These calculated values have been blurred a little, so none is exact.

For reference, the approximate HSE 3D migration energy barrier E_m for the Cu–vacancy pair moving on the Cd sublattice in CdTe (cadmium telluride) (#216, zinc-blende, doubly negative, unpaired electrons: 1) is about 1.19 eV.
For reference, the approximate r²SCAN ΔE_m for migration in the (1 1 1) plane for migration of the Au interstitial in CaF2 (calcium fluoride) (#225, fluorite-type, singly negative) (remark: In r2SCAN a form with the displaced host atom further from the guest, or the host further rearranged, lies up to 0.6 eV below the lowest compact form; The lowest form's or the saddle's largest moves, in the smaller cell and then in HSE06, add up to over 0.8 Å, so HSE06's value is less sure) is 0.2 eV.
The ΔE_m for migration in the (0 0 1) plane that approximate r²SCAN assigns to migration of the Hf interstitial in BN (boron nitride) (#194, hexagonal, doubly positive, unpaired electrons: 2) is 1.12 eV.
The approximate r²SCAN value of the energy barrier for migration along [0 0 1] for F migration by the vacancy mechanism in HfO2 (Pca21, polar orthorhombic, on O's site, paired with a vacancy of O, charge +3) (remark: The guest and the vacancy have formal charges of one sign, so they may repel, and be kept together only by the definition) is 0.1 eV.
Note that the approximate r²SCAN 3D migration energy barrier E_m for migration of the C interstitial in Ta (tantalum metal) (#229, bcc) is 1.44 eV.
We consider migration of the Au interstitial in BN (boron nitride) (#194, hexagonal, singly positive), for which the approximate r²SCAN ΔE_m for migration in the (0 0 1) plane is about 0.9 eV.
Approximate HSE predicts the energy barrier for migration along [0 1 0] for migration of the Cu interstitial in Ga2O3 (gallium(III) oxide) (#12, β-phase, singly positive) to be about 0.1 eV.
For the 3D migration energy barrier E_m of P migration by the vacancy mechanism in CdTe (F-43m, zinc-blende, on Te's site, paired with a vacancy of Te, charge +1), approximate HSE yields 2.41 eV.
The ΔE_m for migration in the (0 0 1) plane that approximate HSE assigns to C migration by the interstitial mechanism in YOF (R-3m, rhombohedral, charge +4) (remark: In r2SCAN a form with the displaced host atom further from the guest, or the host further rearranged, lies up to 0.2 eV below the lowest compact form; In r2SCAN the search met a form with two or more host atoms on other elements' sites, 1.8 eV under the path's top) is about 1.2 eV.
We consider the Ge–vacancy pair moving on the Al sublattice in AlAs (aluminum arsenide) (#216, zinc-blende, doubly negative), for which the approximate HSE 3D migration energy barrier E_m is about 2.56 eV.
Applied to C migration by the vacancy mechanism in Al2O3 (C2/m, θ-phase, on O's site, paired with a vacancy of O, charge 0) (remark: r2SCAN's barrier changed by +0.39 eV from the smaller supercell to the larger, so it may not be converged in the cell's size), approximate r²SCAN gives the energy barrier for migration along [0 1 0] as 3.77 eV.
The approximate HSE number for the ΔE_m for migration in the (0 0 1) plane of migration of the Ni interstitial in GaN (gallium(III) nitride) (#186, wurtzite, net charge 0) is about 1.3 eV.
Modelling migration of the Ta interstitial in ordered Hf0.5Zr0.5O2 (#7, ordered ferroelectric, doubly positive, unpaired electrons: 1) with approximate HSE, one finds that the energy barrier for migration along [0 0 1] is about 2.3 eV.
The approximate r²SCAN data give the 3D migration energy barrier E_m for P migration by the interstitial mechanism in GaSb (F-43m, zinc-blende, charge -1) (remark: The final single points moved r2SCAN's barrier by +0.25 eV, so it depends on the k-points, or on which electronic state a run finds) as about 0.71 eV.
